Surrogate-model predictions

diamond cubic silicon in Fd-3m, substitutional Al neighboring an interstitial vanadium atom by surrogate HSE06 => binding energy (positive if they attract) (Fermi level at the valence band's top) 1.19 eV
4H-SiC, complex of P in place of one Si atom and interstitial Na by ML-predicted HSE06 => binding energy at E_F = mid-gap -0.51 eV
monoclinic ZrO2, Ge_Zr-N_i complex by surrogate HSE06 => binding energy (Fermi level at mid-gap) 0.85 eV
wurtzite ZnO, complex of Cd substituting for Zn and substitutional B on the Zn site at nearest-neighbour separation by surrogate HSE06 (remark: shallow levels aren't counted) => ε(+2/+1) referenced to the valence band edge 0.04 eV
alpha-Al2O3, nearest-neighbor pair of Lu at an Al site and Ca replacing an Al atom by surrogate HSE06 => binding energy of the neutral pair 0.28 eV
wurtzite GaN, H atom at an interstitial site beside Y in place of one Ga atom by ML-HSE06 => pair binding energy for a Fermi level at mid-gap 0.54 eV
β-Ga2O3 in C2/m, one Mo atom in place of a host Ga atom next to Cl at an interstitial site by ML-predicted HSE06 (remark: shallow levels aren't counted) => transition level above valence band (+2/+1) 2.25 eV
ZrSiO4 in I41/amd, Lu_Zr-P_Si pair by surrogate HSE06 => stabilization energy of the pair in Lu_Zr(0) + P_Si(+1) → Lu_Zr–P_Si(+1) 0.17 eV
monoclinic HfO2, In on Hf's site next to Nb on Hf's site by ML-HSE06 => neutral binding energy 3.52 eV
rutile TiO2, mobile interstitial I in the +3 charge state by ML-predicted r2SCAN => energy barrier for diffusion (excluding formation) 1.48 eV
bixbyite In2O3 in Ia-3, Sc_In-Sn_In complex by ML-HSE06 => binding energy for E_F pinned at the host's own trapped hole's level -0.2 eV
crystalline InGaZnO4, with Ga and Zn ordered in rows, S occupying one O site immediately neighbouring a single Ca atom replacing Zn by estimated HSE06 => neutral binding energy -0.13 eV
α-quartz GeO2 in P3121, Te substituting for O as a nearest neighbour of Y on the Ge sublattice by ML-predicted HSE06 => binding energy (positive if they attract) (between neutral defects) 2.05 eV
hexagonal La2O3, Hf substituting for La and C on the O sublattice side by side by ML-HSE06 => binding energy (attraction positive) for C_O(+4) + Hf_La(+1) → C_O–Hf_La(+5) 0.59 eV
C in Fd-3m, nearest-neighbour configuration of the N_C substitutional defect and substitutional Sc on the C site by surrogate HSE06 (remark: shallow levels aren't counted) => +1/0 thermodynamic level (from VBM) 0.76 eV
zinc-blende GaAs, Cd substituting for Ga immediately neighbouring the In-on-Ga substitution by ML-HSE06 => binding energy (positive if they attract) (Fermi level at the conduction band's bottom) -0.03 eV
cubic BN, F_N substitutional defect and O occupying one N site on neighbouring sites by ML-estimated HSE06 (remark: shallow levels aren't counted) => +1/-1 level, VBM-referenced 4.66 eV